crystal & symmetry & theory & result \\
\hline
SrCuCl3 & P21/c, #14 & ML-r2SCAN+rVV10 & CBM effective mass 0.44 m_e \\
V2C deposited on O-terminated diamond (110) & - & ML-r²SCAN & interface energy per unit area -1.78 J m-2 \\
CrRh3Ir2 & P21/m, #11 & ML-r²SCAN & shear modulus of elasticity 166 GPa \\
Al4ZnGa & C2/m, #12 & ML-r²SCAN & estimated electronic band gap 0.00 eV \\